Formula  Functional  Remark  Unrelaxed W_sep [J m⁻²]
crystalline TcW on amorphous HfSiO4  ML-DFT-r2SCAN  a learned potential made the glass  1.75
NbZr on amorphous Al2O3 with 7 O/nm² between them  ML-DFT-r2SCAN  a learned potential made the glass  2.47
largely disordered TiZr gate on a-HfO₂  ML-DFT-r2SCAN  a learned potential made the glass  4.25
CaPt on amorphous HfO2 with 7 O/nm² between them  ML-DFT-r2SCAN  a learned potential made the glass  3.14
Ir3Ru on amorphous Al2O3 with 7 O/nm² between them  ML-DFT-r2SCAN  a learned potential made the glass  1.49
crystalline AuMo gate on a-HfO₂  ML-DFT-r2SCAN  a learned potential made the glass  1.91
IrMg gate on a-HfO₂, with 4.5 O/nm² at the interface  ML-DFT-r2SCAN  a learned potential made the glass  3.81
Pt₃Co gate on a-HfO₂  ML-DFT-r2SCAN  a learned potential made the glass  1.67
MnTc gate on a-SiO₂  ML-DFT-r2SCAN  a learned potential made the glass  1.46
crystalline Y₃TaN₄ gate on a-Al₂O₃  ML-DFT-r2SCAN  a learned potential made the glass  2.00
crystalline CdW on amorphous HfO2  ML-DFT-r2SCAN  a learned potential made the glass  1.82
crystalline Ir₃Ru gate on a-Al₂O₃, with 4.5 O/nm² at the interface  ML-DFT-r2SCAN  a learned potential made the glass  1.45